Estimates, from a fitted model

# ML-estimated band gap [electron volts]; ML-estimated Debye temperature [kelvins]; ML-estimated thermal conductivity [W/(m K)]; ML-estimated highest Γ-point phonon frequency [cm⁻¹]
Zn$_{0.01}$Cd$_{0.99}$O [No. 225], 2.4, 350, 6.8, 300
Sm$_{0.12}$Y$_{3.88}$ZrSe$_{4}$O$_{4}$, 1.2, 321, 1.75, 560
Ca$_{6}$In$_{10}$S$_{21}$, 2.6, 267, 1.72, 340
Ag$_{1.92}$O$_{0.9}$Cl$_{0.072}$Br$_{0.108}$, 1.6, 160, 0.76, 480
K3NdAs2Se8 [C2/c], 1.7, 161, 0.67, 320
GdMgPO, 2.3, 401, 3.93, 460
HgBr$_{0.95}$I$_{0.05}$ [No. 139], 2.6, 106, 0.434, 220
Na2SnIn2S6, 2.6, 200, 1.35, 380